ML-r2SCAN+rVV10 with HSE06 band edges gives a PtCoO2 (01-12) [R-3m]/copper scandium oxide (11-20) [P63/mmc] stack, coincidence cell 3 (remark: this method failed a lab check) a Schottky barrier to the conduction band of 2.61 eV.